Estimated by a model fitted to DFT

Within estimated r2SCAN, Co on interstitial sites in charge state +2 in AlN (wurtzite) is found to have a kinetic barrier to long-range diffusion of 1.57 eV.

The -1 state of S_Si + V_Si complex in 4H-SiC was studied in surrogate HSE06, where its migration barrier equals 4.69 eV.

Within ML-predicted r2SCAN, interstitially diffusing H in charge state -1 in WSe2 (P63/mmc) (bulk 2H) is found to have a migration barrier of 0.95 eV.

The Lu_Ta-V_Ta pair in Ta (bcc) was studied in surrogate r2SCAN, where its migration barrier equals 1.03 eV.

Within estimated HSE06, the interstitial Si atom with charge +2 in GaSb (F-43m) (zinc-blende) is found to have a long-range migration barrier of 0.99 eV.

Within estimated r2SCAN, the interstitial Ta atom [+1] in GaP (zinc-blende) is found to have an activation energy for migration of 1.64 eV.

Interstitial Mn in the +4 charge state in Cu2O (Pn-3m) (cuprite) was studied in ML-r2SCAN, where its migration barrier equals 0.78 eV.

The interstitial Zr atom, q = +2 in CdTe (F-43m) (zinc-blende) was studied in surrogate r2SCAN, where its hopping barrier for long-range diffusion equals 1.24 eV.

Within surrogate r2SCAN, the Ag_N-V_N pair in rock-salt TiN is found to have a kinetic barrier to long-range diffusion of 3.46 eV.

S_int carrying total charge 0 in LiTaO3 (R3c) (rhombohedral) was studied in ML-r2SCAN, where its kinetic barrier to long-range diffusion equals 0.75 eV.

Migration of interstitial cobalt in ZnS (F-43m) (zinc-blende, charge +3) was studied in ML-HSE06, where its activation energy for migration equals 1.08 eV.

Within surrogate r2SCAN, Ge in interstitial configuration in the +4 charge state in ZrSiO4 (zircon-type) is found to have a diffusion barrier of 1.01 eV.